Machine-learning estimates, not calculations

formula	space group	system	functional	remark	result
monoclinic HfO2	-	interstitial Fe next to interstitial O	ML-predicted HSE06	-	binding energy (positive if they attract) (Fe_i(+3) + O_i(+1) → Fe_i–O_i(+4)) 0.07 eV
periclase (MgO)	-	interstitial vanadium complexed with Zr incorporated on the Mg sublattice	ML-predicted HSE06	shallow levels aren't counted	charge-state transition level (2+/+) referenced to the VBM 4.7 eV
rutile GeO2	P42/mnm	Se atom occupying an O site beside Na substituting for Ge	ML-HSE06	-	charge-conserving binding energy for Na_Ge(+2) + Se_O(+2) → Na_Ge–Se_O(+4) 4.91 eV
β-Si3N4	P63/m	C_Si-Zr_Si pair	surrogate HSE06	shallow levels aren't counted	ε(-2/-3) above the valence band maximum 4.93 eV
zinc-blende GaAs	F-43m	P_Ga substitutional defect and Li substituting for Ga on neighbouring sites	ML-HSE06	-	neutral-state association energy 2.69 eV
α-aluminium oxide	-	complex of vanadium at an interstitial site and substitutional Cl on the O site	ML-predicted HSE06	shallow levels aren't counted	trap level Et − Ev (0/−) 7.81 eV
Cu	Fm-3m	Ca migration by the vacancy mechanism, fcc, on Cu's site, paired with a vacancy of Cu	estimated r2SCAN	-	activation energy for migration 0.96 eV
zinc-blende ZnTe	-	Ag on the Zn sublattice as a nearest neighbour of substitutional As on the Zn site	surrogate HSE06	shallow levels aren't counted	ε(+1/0) referenced to the valence band edge 0.01 eV
2H-WSe2	P63/mmc	Nb_W-S_Se pair	surrogate HSE06	-	complex binding energy, Nb_W(-1) + S_Se(0) → Nb_W–S_Se(-1) 0.01 eV
α-quartz SiO2	-	one As atom in place of a host Si atom immediately neighbouring Ca substituting for Si	ML-estimated HSE06	-	binding energy for all-neutral constituents 3.96 eV
BN	F-43m	substitutional F on the N site in the first coordination shell of an extra B atom between lattice sites	estimated HSE06	shallow levels aren't counted	transition level above valence band (+2/+1) 1.68 eV
germanium	-	substitutional B on the Ge sublattice paired with a Cl atom at an interstitial site	ML-predicted HSE06	-	binding energy of the 0 complex 0.67 eV
diamond cubic Si	Fd-3m	O atom at an interstitial site beside interstitial Ni	estimated HSE06	-	energy lowering upon pairing, Ni_i(0) + O_i(0) → Ni_i–O_i(0) 0.36 eV
Sc2O3	Ia-3	Fe interstitial in charge state 0, bixbyite	surrogate r2SCAN	-	hopping barrier for long-range diffusion 0.94 eV
4H-SiC	-	substitutional Bi on the C site adjacent to S at a site normally held by C	ML-HSE06	shallow levels aren't counted	charge transition level (+3/+1) below the conduction band minimum 1.32 eV
zinc-blende InP	-	1NN complex of an empty P lattice site with one Ge atom in place of a host In atom	ML-estimated HSE06	shallow levels aren't counted	+2/0 thermodynamic level (from VBM) 0.75 eV